Note: every value here is a machine-learned estimate of the named method's result; none was calculated or measured. Some random noise has been added.

In the surrogate HSE06 description of Ga at a site normally held by Si paired with F on the Si sublattice at nearest-neighbour distance in SiGe, ordered as zinc blende (the real alloy is random), the defect binding energy (pair and separate parts all uncharged, positive means bound) is about 1.28 eV.
For Mg occupying one Ge site with the Si monovacancy as its nearest neighbour in SiGe, ordered as zinc blende (the real alloy is random), the binding energy (neutral pair relative to its separate neutral parts, positive if bound) at the surrogate HSE06 level of theory is about 2.6 eV.
Going by surrogate HSE06, the neutral complex binding energy for the nearest-neighbour configuration of substitutional Hf on the Si site and interstitial W in ZrSiO4 (I41/amd) should be about 0.68 eV.
Entry for a complex of one Ba atom in place of a host Ge atom and substitutional N on the Ge site at nearest-neighbour separation in germanium: surrogate HSE06 pair binding energy (energy of the isolated neutral defects minus that of the neutral pair) = about 2.9 eV.
For the work of adhesion (energy per area to part the interface into relaxed surfaces, leaving the impurity where the energy is lower) for an interface holding 13.3 atoms of S per square nanometre between Sb(0001) and A-type sesquioxide-type La2O3(0001) (remark: this method failed a lab check: a work of adhesion's change between two substrates), the surrogate r2SCAN+rVV10 value is about 0.3 J/m².
The predicted binding energy of the added interstitial for the Zr interstitial added to the dopant-decorated vacancy PV in germanium (remark: all defects neutral), using surrogate HSE06, is 3.0 eV.
[surrogate HSE06] The defect-defect binding energy for the Mg-on-Si substitution with a single Ta atom replacing Ge as its nearest neighbour in SiGe, ordered as zinc blende (the real alloy is random) (remark: all defects neutral) is 2.2 eV.
Surrogate r2SCAN | the Zr(0001)/TiSi(110) (FeB structure) interface after the addition of 2.7e14 atoms/cm² of Zr (remark: not checked against measurements) | relaxed work of separation (impurity left on the energetically preferred surface) | 3.02 J/m²
Applied to Sr substituting for Si and Zn occupying one Si site in adjacent positions in the SiGe, ordered as zinc blende (the real alloy is random) lattice, surrogate HSE06 gives the binding energy (neutral pair relative to its separate neutral parts, positive if bound) as 0.80 eV.
In surrogate r2SCAN, the interfacial work of separation (both surfaces relaxed, impurity retained by the one that binds it more strongly) associated with a layer of Ba(110) on a substrate of rock salt-type TiN(110) with H impurities at 8.9e14 cm⁻² sandwiched between them (remark: not checked against measurements) is 2.5 J/m².
The surrogate r2SCAN data give the dopant segregation energy (positive if the dopant prefers the semiconductor interior to every interface site) for a substitutional B atom at the TiSi (FeB type)/SiGe(110) interface (remark: an idealized interface) as -1.5 eV.
If surrogate r2SCAN is used for Ir(111) on B-ended aluminium diboride-type VB2(0001) with S at a coverage of 0.78 ML where the two meet (remark: not checked against measurements), the resulting impurity-modified work of separation is 0.9 J/m².
System: HfSi(210) (FeB structure) covered first with Zr at a coverage of 0.88 ML and then with Al3Sc(111) (remark: this method has passed no lab check, and failed one on pairs that react); functional: surrogate r2SCAN+rVV10; work of adhesion (energy per area to part the interface into relaxed surfaces, leaving the impurity where the energy is lower): 3.0 J/m2.
The predicted segregation energy per atom (most stable interface position minus a position inside the semiconductor) for an extra Ta atom between lattice sites located at the Si(111)/Ir boundary (remark: an idealized interface), using surrogate r2SCAN, is -2.3 eV.
Entry for Na(110) on N-ended TaN(0001) (tungsten carbide structure) with 5.6 atoms/nm² of O where the two meet (remark: not checked against measurements): surrogate r2SCAN separation energy per unit area (after relaxation, impurity kept on the side that minimizes the energy) = about 0.2 J/m2.
Based on surrogate HSE06, the pair binding energy (energy of the isolated neutral defects minus that of the neutral pair) for the first-neighbour pair formed by the Co interstitial and the Pd-on-Ga substitution in GaAs (F-43m) is estimated at about 1.15 eV.
In the surrogate HSE06 description of a single Al atom replacing Ge adjacent to C on a host lattice site in Ge (Fd-3m), the association energy (energy released on pairing, with all species neutral) is 0.9 eV.
Surrogate HSE06 puts the pair stabilization energy (energy saved by combining two neutral defects into a neutral complex) for a defect pair in GeO2 (P42/mnm) with the Pt-on-Ge substitution next to the N-on-O substitution at 1.2 eV.
